# Properties predicted by machine learning for possibly hypothetical materials (not calculations)

When orthorhombic GeAsSe(001) covered by hexagonal Tm(0001) is calculated with ML-r2SCAN+rVV10 with HSE06 band edges (remark: this method failed a lab check; 4f levels left out), the Φ_Bn is 1.35 eV.

We ran ML-r2SCAN+rVV10 with HSE06 band edges on rhombohedral RbNdO2(0001) covered by orthorhombic FeAl3Si2(001) (remark: this method failed a lab check; 4f levels left out) and found that its Φ_Bn is 4.17 eV.

We ran ML-r2SCAN+rVV10 with HSE06 band edges on monoclinic La2Si2O7(100) covered by β-Mo2N(001) (remark: this method failed a lab check) and found that its Φ_Bn is 2.58 eV.

We ran ML-r2SCAN+rVV10 with HSE06 band edges on rhombohedral SrCN2(01-12) covered by monoclinic NbTe2(10-1), coincidence cell 2 (remark: this method failed a lab check) and found that its Φ_Bn is 3.59 eV.

We ran ML-r2SCAN+rVV10 with HSE06 band edges on rhombohedral KTbS2(0001) covered by hexagonal Nb2GaC(0001) (remark: this method failed a lab check; 4f levels left out) and found that its Φ_Bn is 2.93 eV.

When monoclinic Y2Ge2O7(111) covered by TiSi2(010) [Cmcm] is calculated with ML-r2SCAN+rVV10 with HSE06 band edges (remark: this method failed a lab check), the Φ_Bn is 1.14 eV.

We ran ML-r2SCAN+rVV10 with HSE06 band edges on MgAs2(100) [P21/c] covered by hexagonal C(0001) (remark: this method failed a lab check) and found that its Φ_Bn is 0.98 eV.

We ran ML-r2SCAN+rVV10 with HSE06 band edges on Fm-3m Pt(111) on Cmcm MgTi2O5(001) (remark: this method failed a lab check) and found that its Φ_Bn is 1.81 eV.

When orthorhombic antiperovskite Sr3SiO(010) covered by cubic Ta3Al2C(100) is calculated with ML-r2SCAN+rVV10 with HSE06 band edges (remark: this method failed a lab check), the Φ_Bn is 0.66 eV.

When orthorhombic Ca3GeO(121) covered by NaCl-type NdSb(100) is calculated with ML-r2SCAN+rVV10 with HSE06 band edges (remark: this method failed a lab check; 4f levels left out), the Φ_Bn is 0.96 eV.

We ran ML-r2SCAN+rVV10 with HSE06 band edges on orthorhombic Sn2S3(001) covered by rhombohedral MoB2(10-14) (remark: this method failed a lab check) and found that its Φ_Bn is 0.62 eV.

We ran ML-r2SCAN+rVV10 with HSE06 band edges on B1 NaI(100) covered by trigonal IrGe4(0001) (remark: this method failed a lab check) and found that its Φ_Bn is 2.08 eV.

When Cmcm ScGe2(010) on Pnnm FeP2(010) is calculated with ML-r2SCAN+rVV10 with HSE06 band edges (remark: this method failed a lab check), the Φ_Bn is 0.27 eV.

When tetragonal SnF4(001) covered by tetragonal CuAl2(110) is calculated with ML-r2SCAN+rVV10 with HSE06 band edges (remark: this method failed a lab check), the Φ_Bn is -0.02 eV.

When orthorhombic ZnSiN2(120) covered by L21 Co2FeSi(110) is calculated with ML-r2SCAN+rVV10 with HSE06 band edges (remark: this method failed a lab check), the Φ_Bn is 2.50 eV.

When P63/mmc Nb2GaC(0001) on R-3m GaGeTe(0001), fit 2 is calculated with ML-r2SCAN+rVV10 with HSE06 band edges (remark: this method failed a lab check), the Φ_Bn is 0.46 eV.